Approximate values: calculated results with some random noise added.

Our approximate HSE06 estimate of the energy change on moving the impurity from the main interface site to the Al site in the first atomic layer of Al0.5Ga0.5As for B incorporated on Al or Ga sites at the Al0.5Ga0.5As/GaAs(001) heterojunction interface (impurity sheet density 1.56×10¹⁴ cm⁻²) is 0.0 eV.
The entry for tin occupying Ge or Si lattice sites at the interface of Si0.5Ge0.5 on (110)-oriented silicon (impurity sheet density 1.19×10¹⁴ cm⁻²) (remark: the alloy is an ordered stand-in) records the approximate r2SCAN energy for Si-site substitution in the second atomic layer of Si with respect to the main interfacial site as 0.0 eV.
For S substituting for As at the In0.5Al0.5As/In0.5Ga0.5As(001) heterointerface (impurity sheet density 1.44×10¹⁴ cm⁻²), the energy change on moving the impurity from the main interface site to the As site in the first atomic layer of In0.5Ga0.5As expected from approximate HSE06 is 0.0 eV.
Method: approximate r2SCAN; property: ΔE vs. main interface site (P site, InP atomic layer 4); structure: Sb incorporated on As or P sites at the In0.5Al0.5As/InP(001) heterojunction interface (impurity sheet density 1.43×10¹⁴ cm⁻²); value: about 0.03 eV.
Checked the approximate r2SCAN energy difference ΔE for Ge-site substitution in bulk-like Ge, measured from the main interface site for the Cu interstitial at the interface between GaAs and the Ge(001) substrate (impurity sheet density 1.55×10¹⁴ cm⁻²) (remark: another sort of site lies lower) and got -0.5 eV.
If you need the energy for Si-site substitution in the second atomic layer of Si with respect to the main interfacial site for Bi in place of Ge or Si at the interface of Si0.75Ge0.25 on Si(001) (1.69×10¹⁴ per cm²) (remark: the alloy is an ordered stand-in), approximate HSE06 gives about 0.02 eV.
With the approximate HSE06 functional, the energy difference ΔE for Ge-site substitution in bulk-like Ge, measured from the main interface site for Se_Ge or Se_Si at the Ge/Si0.25Ge0.75(001) heterointerface (impurity sheet density 1.59×10¹⁴ cm⁻²) (remark: the alloy is an ordered stand-in) works out to 0.1 eV.
The approximate r2SCAN value of the energy change on moving the impurity from the main interface site to the Ga site in the first atomic layer of GaN for Sc incorporated on Ga or In sites at the In0.25Ga0.75N/GaN(0001) heterojunction interface (impurity sheet density 2.85×10¹⁴ cm⁻²) (remark: a nearly equal site gives another shift) is about 0.06 eV.
At the approximate r2SCAN level, the energy change on moving the impurity from the main interface site to the Ge site in the first atomic layer of Si0.25Ge0.75 for Zn in place of Ge or Si at the interface of Ge on Si0.25Ge0.75(001) (1.59×10¹⁴ per cm²) (remark: the alloy is an ordered stand-in) is about 0.18 eV.
With approximate r2SCAN, the energy at the Al site in the second atomic layer of AlN relative to the main interface site for Mg in place of Al or Ga at the interface of AlN on GaN(0001) (2.85×10¹⁴ per cm²) is 0.07 eV.
Note on In incorporated on Al or Ga sites at the AlN/GaN(0001) heterojunction interface (impurity sheet density 2.85×10¹⁴ cm⁻²): energy change on moving the impurity from the main interface site to the Ga site in the first atomic layer of GaN with approximate r2SCAN is about 0.08 eV.
The energy on the substitutional site in the first atomic layer of Si relative to the main interface site for tellurium occupying Ge or Si lattice sites at the interface of Si0.5Ge0.5 on (110)-oriented silicon (impurity sheet density 1.19×10¹⁴ cm⁻²) (remark: the alloy is an ordered stand-in), according to approximate r2SCAN, is 0.07 eV.
The approximate HSE06 functional places the energy for Al-site substitution in the AlN interior with respect to the main interfacial site for Zn in place of Al or Ga at the interface of AlN on GaN(0001) (2.85×10¹⁴ per cm²) at 0.20 eV.
The value we adopt for the approximate HSE06 energy for Al-site substitution in the Al0.25Ga0.75N interior with respect to the main interfacial site of B incorporated on Al or Ga sites at the Al0.25Ga0.75N/GaN(0001) heterojunction interface (impurity sheet density 2.85×10¹⁴ cm⁻²) is -0.1 eV.
